Estimated by a model fitted to DFT

hexagonal Cd (0001)/cubic GaN (110) junction / surrogate r²SCAN+rVV10 (remark: this method failed a lab check: work of separation) / work of separation 1.11 J/m²
bcc W (110)/trigonal SrMg₂Bi₂ (0001) junction / surrogate r²SCAN+rVV10 (remark: this method failed a lab check: work of separation) / work of separation 1.94 J/m²
rhombohedral RbHoS₂ (0001)/orthorhombic K₂PtS₂ (011) junction / surrogate r²SCAN+rVV10 / work of separation 0.51 J/m²
cubic PtAl (110)/monoclinic Nb₂Se (001) junction / surrogate r²SCAN+rVV10 / work of separation 1.64 J/m²
hexagonal Tc (0001)/cubic RbBr (110) junction / surrogate r²SCAN+rVV10 (remark: this method failed a lab check: work of separation) / work of separation 0.55 J/m²
cubic CoSi₂ (110)/scheelite-type SrZnF₄ (001) junction / surrogate r²SCAN+rVV10 (remark: this method failed a lab check: work of separation) / work of separation 0.53 J/m²
L12 ThRh₃ (110)/orthorhombic Sb₂Se₃ (100) junction / surrogate r²SCAN+rVV10 (remark: this method failed a lab check: work of separation) / work of separation 2.46 J/m²
hexagonal Y₅Ge₃ (101̄0)/cubic TaN (100) junction / surrogate r²SCAN+rVV10 / work of separation 2.1 J/m²